Approximate values from a learned model for known or invented materials (not calculations):

BePd/F-terminated diamond(111) by ML-r2SCAN meta-GGA -> interfacial energy σ -4.5 J/m²
ScP/6H-SiC(000-1) by ML-r2SCAN meta-GGA -> interfacial energy σ 2.1 J/m²
Ta2Se/H-terminated diamond(001) by ML-r2SCAN meta-GGA -> interfacial energy σ 0.6 J/m²
Gd3Si5 on ZnO(10-10) by ML-r2SCAN meta-GGA -> interfacial energy σ -2.3 J/m²
Ta5As4 on Si(001) by ML-r2SCAN meta-GGA -> interfacial energy σ 1.3 J/m²
IrSi on ZnTe(001) by ML-r2SCAN meta-GGA -> interfacial energy σ 1.5 J/m²
Ti2Cu3/4H-SiC(000-1) by ML-r2SCAN meta-GGA -> interfacial energy σ 1.1 J/m²
InBi/GaAs(001) by ML-r2SCAN meta-GGA -> interfacial energy σ 0.5 J/m²
OsO2 on 3C-SiC(110) by ML-r2SCAN meta-GGA -> interfacial energy σ -3.2 J/m²
ScB2/ZnTe(110) by ML-r2SCAN meta-GGA -> interfacial energy σ 1.1 J/m²
AuPb2/AlGaN2(000-1) by ML-r2SCAN meta-GGA -> interfacial energy σ 1.9 J/m²
Ni3Sb/GaN(10-10) by ML-r2SCAN meta-GGA -> interfacial energy σ 1.5 J/m²
PtSn on α-Ga2O3(0001) by ML-r2SCAN meta-GGA -> interfacial energy σ 1.5 J/m²
Ag3Sb/BeTe(001) by ML-r2SCAN meta-GGA -> interfacial energy σ 0.5 J/m²
Sr/InGaAs2(001) by ML-r2SCAN meta-GGA -> interfacial energy σ -3.0 J/m²
MgAu/4H-SiC(000-1) by ML-r2SCAN meta-GGA -> interfacial energy σ 1.9 J/m²